Estimates, from a fitted model

# ML-estimated fundamental gap [eV]; ML-estimated highest phonon frequency [cm⁻¹]; ML-estimated formation enthalpy [eV/atom]
YBrO$_{4}$ is 4.69, 800, -1.52
LaBr$_{6}$ is 2.56, 251, -1.32
BiSBr0.18Cl0.82 is 1.86, 311, -0.68
GaSb0.93As0.07 is 0.66, 239, -0.22
Ag$_{2}$Mo$_{4}$O$_{13}$ is 2.85, 980, -1.66
Lu4Zr3S12 is 1.75, 376, -2.04
KZn₀.₀₃Cd₀.₉₇P is 1.12, 266, -0.48
hexagonal SmCd$_{3}$N$_{3}$ [P6$_{3}$/mmc] is 1.02, 519, -0.36